{"compound": "Na5Li(C2O4)3", "space_group": "P-1", "method": "ML-r2SCAN+rVV10", "hole mass [m_e]": 11.5}
{"compound": "KRb2CoCuCl7", "space_group": "C2/c", "method": "ML-r2SCAN+U", "hole mass [m_e]": 4.5}
{"compound": "P18H13BrS", "space_group": "P-1", "method": "ML-r2SCAN+rVV10", "hole mass [m_e]": 5.0}
{"compound": "KHg(CN)2I", "space_group": "Cmcm", "method": "ML-r2SCAN+rVV10", "hole mass [m_e]": 1.13}